silicon(111) covered by TiW(110) [bcc (110)] by ML-r2SCAN+rVV10 (remark: this method failed a lab check) → separation work 3.89 J/m^2
Cmce LaOS(110) on Cm ScAl3N4(010) [wurtzite (11-20)] by ML-r2SCAN+rVV10 (remark: this method failed a lab check) → separation work 1.11 J/m^2